Machine-learning estimates, not calculations

[ML-estimated HSE06] monoclinic HfO2 in P21/c, Lu replacing a Hf atom next to a N interstitial: neutral-state association energy = 2.58 eV
[surrogate HSE06] cubic BN, complex of indium on the boron site and niobium substituting for boron: binding energy for E_F pinned at the conduction band's bottom = 0.78 eV
[ML-predicted HSE06] wurtzite GaN, interstitial Be atom paired with Ga at an interstitial site at nearest-neighbour distance: binding energy (positive if they attract) (between neutral defects) = 0.7 eV
[ML-predicted HSE06] theta-Al2O3 in C2/m, Y at a site normally held by Al as a nearest neighbour of a single Hf atom replacing Al: energy released by the reaction Hf_Al(-1) + Y_Al(0) → Hf_Al–Y_Al(-1) = 0.58 eV